ML estimates for possibly hypothetical materials:

## HoTcZn [Imma]
ML-r²SCAN results
E_f: -0.29 eV/atom

## Zn3AsTe2 [Cmc21]
ML-r²SCAN results
E_f: -0.33 eV/atom